Machine-learning estimates for real and hypothetical materials (not simulated directly):

ML-r2SCAN+rVV10 with HSE06 band edges run on CuAu(101) on NaTaO3(010) (orthorhombic perovskite structure) finished: Schottky barrier to the conduction band = 0.88 eV
ML-r2SCAN+rVV10 with HSE06 band edges run on Pd(001) coating on ZnAl2O4(001) finished: Schottky barrier to the conduction band = 3.05 eV
ML-r2SCAN+rVV10 with HSE06 band edges run on Cr(110) coating on YF3(010) finished: Schottky barrier to the conduction band = 3.38 eV
ML-r2SCAN+rVV10 with HSE06 band edges run on Re(0001) on Li2O(111) (antifluorite structure) finished: Schottky barrier to the conduction band = 5.10 eV
ML-r2SCAN+rVV10 with HSE06 band edges run on Pt(001) coating on KBr(001) finished: Schottky barrier to the conduction band = 2.69 eV
ML-r2SCAN+rVV10 with HSE06 band edges run on Ir(111) on Sr2TiO4(001) (K2NiF4 structure) finished: Schottky barrier to the conduction band = 1.28 eV
ML-r2SCAN+rVV10 with HSE06 band edges run on Zn(0001) coating on diamond-type C(111) finished: Schottky barrier to the conduction band = 3.74 eV
ML-r2SCAN+rVV10 with HSE06 band edges run on W(110) coating on Sn-ended SrSnO3(010) finished: Schottky barrier to the conduction band = 0.32 eV
ML-r2SCAN+rVV10 with HSE06 band edges run on Re(0001) coating on β-silicon nitride-type Si3N4(0001) finished: Schottky barrier to the conduction band = 3.82 eV
ML-r2SCAN+rVV10 with HSE06 band edges run on NiAl(110) on GaPO4(01−12) (berlinite structure) finished: Schottky barrier to the conduction band = 2.31 eV
ML-r2SCAN+rVV10 with HSE06 band edges run on Al(001) coating on tetragonal zirconia-type ZrO2(001) finished: Schottky barrier to the conduction band = 0.86 eV
ML-r2SCAN+rVV10 with HSE06 band edges run on Al(111) coating on YF3(010) finished: Schottky barrier to the conduction band = 3.01 eV
ML-r2SCAN+rVV10 with HSE06 band edges run on Mo(110) coating on SrO(110) finished: Schottky barrier to the conduction band = 0.91 eV
ML-r2SCAN+rVV10 with HSE06 band edges run on Sb(0001) on LaOCl(001) (matlockite structure) finished: Schottky barrier to the conduction band = 2.00 eV
ML-r2SCAN+rVV10 with HSE06 band edges run on Al3Sc(111) on YF3(001) (β-YF3 structure) finished: Schottky barrier to the conduction band = 3.48 eV
ML-r2SCAN+rVV10 with HSE06 band edges run on In(101) coating on β-gallia-type Ga2O3(100) finished: Schottky barrier to the conduction band = 0.29 eV
ML-r2SCAN+rVV10 with HSE06 band edges run on AgMg(110) coating on YF3(001) finished: Schottky barrier to the conduction band = 3.01 eV
ML-r2SCAN+rVV10 with HSE06 band edges run on Co(0001) on Ta2O5(110) (B-type pentoxide structure) finished: Schottky barrier to the conduction band = 1.75 eV
ML-r2SCAN+rVV10 with HSE06 band edges run on Re(0001) coating on GaPO4(01−12) finished: Schottky barrier to the conduction band = 2.62 eV
ML-r2SCAN+rVV10 with HSE06 band edges run on Fe(110) on CaF2(110) (fluorite structure) finished: Schottky barrier to the conduction band = 3.70 eV
ML-r2SCAN+rVV10 with HSE06 band edges run on Bi(0001) coating on NaTaO3(010) finished: Schottky barrier to the conduction band = 1.12 eV
ML-r2SCAN+rVV10 with HSE06 band edges run on Cd(0001) coating on K-ended KMgF3(001) finished: Schottky barrier to the conduction band = 4.78 eV
ML-r2SCAN+rVV10 with HSE06 band edges run on Ir(111) on SiC(10−10) (4H structure) finished: Schottky barrier to the conduction band = 1.94 eV
ML-r2SCAN+rVV10 with HSE06 band edges run on Ni(111) coating on Li2O(110) finished: Schottky barrier to the conduction band = 3.62 eV
ML-r2SCAN+rVV10 with HSE06 band edges run on Ru(0001) coating on Li2O(111) finished: Schottky barrier to the conduction band = 5.19 eV
ML-r2SCAN+rVV10 with HSE06 band edges run on Ni(111) coating on CdF2(111) finished: Schottky barrier to the conduction band = 0.55 eV
ML-r2SCAN+rVV10 with HSE06 band edges run on Tl(0001) coating on ZnGa2O4(001) finished: Schottky barrier to the conduction band = 0.70 eV
ML-r2SCAN+rVV10 with HSE06 band edges run on Zn(0001) coating on diamond-type C(110) finished: Schottky barrier to the conduction band = 4.01 eV
ML-r2SCAN+rVV10 with HSE06 band edges run on Cu(111) coating on CaF2(110) finished: Schottky barrier to the conduction band = 4.63 eV
ML-r2SCAN+rVV10 with HSE06 band edges run on Cr(110) on MgO(001) (rock salt structure) finished: Schottky barrier to the conduction band = 2.91 eV
ML-r2SCAN+rVV10 with HSE06 band edges run on Pb(001) on Li2O(111) (antifluorite structure) finished: Schottky barrier to the conduction band = 5.10 eV
ML-r2SCAN+rVV10 with HSE06 band edges run on CuAu(101) coating on YVO4(100) finished: Schottky barrier to the conduction band = 0.49 eV